Learned estimates of DFT results.

Task: estimate the ML-DFT (r2SCAN) result for Mg₆SiBi₂O₁₁ (Pbcn, #60) (300 K).
Answer: isotopically pure lattice thermal conductivity 4.0 W/mK

Q: What does ML-DFT (r2SCAN) give for a neutral vacant Rb site (VRb) in Rb₂CrO₄ (Pnma, #62) (in the rubidium-rich limit)?
A: The E_form is 5.53 eV.

Task: estimate the ML-DFT (r2SCAN) result for YAg3OIBr3 (P4/nmm).
Answer: high-frequency dielectric constant 4.84

Q: What does ML-r2SCAN, quasi-harmonic to first order give for Ba₂As₂Te₅ (P2₁, #4)?
A: The r²SCAN orientation-averaged coefficient of linear thermal expansion at room temperature is 19.5 ×10⁻⁶ K⁻¹.

Q: What does ML-r2SCAN+rVV10 with HSE06 band edges give for monolayer GeS on VTe2 (remark: this method failed a lab check)?
A: The n-type Schottky barrier height is 1.67 eV.

Task: estimate the ML-r2SCAN+rVV10 result for Y₇Pt₂Se₂ (Imm2, #44).
Answer: formation energy per atom -1.27 eV per atom

Q: What does ML-r2SCAN+rVV10 give for LiInHg₆Se₅S₃ (P2/m, #10) (300 K)?
A: The isotopically pure lattice thermal conductivity is 0.39 W/mK.

Task: estimate the ML-r2SCAN+rVV10 result for K₂CaZrAs₅ (P2₁2₁2₁, #19).
Answer: average electron effective mass 1.00 m_e